# A fitted model's guesses for real and hypothetical materials (not simulated directly)

Formula, Theory, Remark, ε_s
a-Nb16.9Al16.3O66.8, ML-r²SCAN, a learned potential made the glass, 14.7
a-W15.5Sn10.7Hf2O71.8, ML-r²SCAN, a learned potential made the glass, 11.5
amorphous Si55H45 at 2.073 g/cm³, ML-r²SCAN, a learned potential made the glass, 11.3
a-InAs (atomic ratio In:As = 46:54), ML-r²SCAN, a learned potential made the glass, 22.1